Source of all values: a machine-learned model estimating the named method's output, not calculations or measurements. Some random noise has been added.

Modelling the Cr (110)/NaF (001) interface after the addition of 4.8e14 atoms/cm² of Mn (remark: not checked against measurements) with surrogate r2SCAN, one finds that the interfacial work of separation is about 0.9 J m-2.
Turning to an overlayer of W (110) on ZnO (101̄0) with 3.0 atoms/nm² of N at the buried interface (remark: this method failed a lab check: a work of adhesion's change between two substrates), the surrogate r2SCAN+rVV10 separation energy per unit area (after relaxation, impurity kept on the side that minimizes the energy) amounts to 2.0 J m-2.
Using surrogate r2SCAN, we find that the segregation energy (minimum dopant energy over interface sites minus its energy within the semiconductor) for amorphous Zr₀.₇La₀.₃O₁.₈₅ on Si (001) with substitutional Be on the Si site at the interface (remark: an idealized interface; a learned potential made the glass) is -1.32 eV.
Note that the surrogate HSE06 binding energy Eb for neutral defects (energy released on pairing) for a missing Ca atom next to Ge on the Ca site (v_{Ca}–Ge_{Ca}) in Ca1 F2 (#225) is 6.9 eV.
For the EuSi₂/Si (001) interface with Se on a host lattice site (remark: an idealized interface), we find the surrogate r2SCAN minimum segregation energy (interface minus semiconductor interior, at the most favourable site) to be about -3.7 eV.
